Task: estimate the ML-r2SCAN+rVV10 with HSE06 band edges result for In(110)/SrZnF4(001) (remark: this method failed a lab check).
Answer: electron barrier 1.4 eV

Q: What does ML-r2SCAN meta-GGA give for ScCa2N4 [Cmcm]?
A: The bulk modulus is 103 GPa.

Q: What does ML-r2SCAN with hybrid band edges give for a Sc0.7Zr0.3O1.65 gate dielectric on 4H-SiC (remark: a learned potential made the glass; this method failed a lab check)?
A: The electron barrier is 0.5 eV.

Q: What does ML-r2SCAN+rVV10 give for orthorhombic Mg3O2Se [Cmc2_1]?
A: The hole mass is 1.8 m_e.